Machine-learning estimates, not calculations

4H SiC(11-20)/SnWO4(010) [Pnna] interface by ML-predicted r2SCAN+rVV10 -> work of separation 1.23 J/m²
FeAs2(010) [Pnnm]/InF3(0001) [R-3c] interface by ML-predicted r2SCAN+rVV10 -> work of separation 0.32 J/m²
FeB-type TiB(101)/Sr(111) interface by ML-predicted r2SCAN+rVV10 (remark: this method has passed no lab check, and failed one on pairs that react) -> work of separation 2.01 J/m²
KTbS2(0001) [R-3m]/ZrO2(111) [Fm-3m] interface by ML-predicted r2SCAN+rVV10 -> work of separation 0.23 J/m²
F-43m LiZnP(110) on R-3c GaF3(10-14) by ML-predicted r2SCAN+rVV10 -> work of separation 1.11 J/m²
TiSe(10-10) [P6_3/mmc]/HfO2(110) [Pca2_1] interface by ML-predicted r2SCAN+rVV10 (remark: this method failed a lab check: work of separation) -> work of separation 0.88 J/m²
RuAl(100) [Pm-3m]/YSF(10-10) [P6_3/mmc] interface by ML-predicted r2SCAN+rVV10 (remark: this method failed a lab check: work of separation) -> work of separation 1.64 J/m²
TiB2(0001) [P6/mmm]/HfS2(0001) [P-3m1] interface by ML-predicted r2SCAN+rVV10 (remark: this method failed a lab check: work of separation) -> work of separation 2.55 J/m²
MoP2(111) [Cmc2_1]/Li2S(110) [Fm-3m] interface by ML-predicted r2SCAN+rVV10 (remark: this method failed a lab check: work of separation) -> work of separation 0.62 J/m²
PtAs2(110) [Pa-3]/NiFe2O4(100) [Imma] [spinel (110)] interface by ML-predicted r2SCAN+rVV10 -> work of separation 1.45 J/m²
As(0001) [R-3m]/TiRe(111) [Pm-3m] interface by ML-predicted r2SCAN+rVV10 -> work of separation 3.52 J/m²
Rh(110) [Fm-3m]/K2Se3(100) [Cmc2_1] interface by ML-predicted r2SCAN+rVV10 (remark: this method failed a lab check: work of separation) -> work of separation 2.62 J/m²